Rough figures, taken from calculations and perturbed at random.

Modelling N_P–V_P in zinc-blende indium(III) phosphide with approximate HSE06, one finds that the binding energy (positive if they attract) (between neutral defects) is 0.5 eV.
Based on approximate HSE06, the binding energy (positive if they attract) (between neutral defects) for C on N's site next to C on N's site in beta-Si3N4 (P63/m) is estimated at 2.29 eV.
The short answer is that the approximate HSE06 binding energy (positive if they attract) (between neutral defects) for N on O's site next to Zr on Sc's site in cubic Sc2O3 (Ia-3) is 3.79 eV.
Checked the approximate HSE06 binding energy (positive if they attract) (between neutral defects) for Ca on Al's site next to a vacancy of N in wurtzite AlN (P63mc) and got about 5.30 eV.
